Machine-learning estimates, not calculations

Compound, Method, W_sep [J m-2]
orthorhombic LaLuO3 (100)/rhombohedral CaSnO3 (10-14) junction, estimated r²SCAN+rVV10, 2.1
cubic TiW (100) [bcc (100)]/orthorhombic NbB (111) junction, estimated r²SCAN+rVV10, 4.8
cubic BaZrO3 (100)/cubic CdTe (100) junction, estimated r²SCAN+rVV10, 0.6
Pm-3m CsPbCl3(100) on P-43m Cu3TaSe4(100), estimated r²SCAN+rVV10, 0.6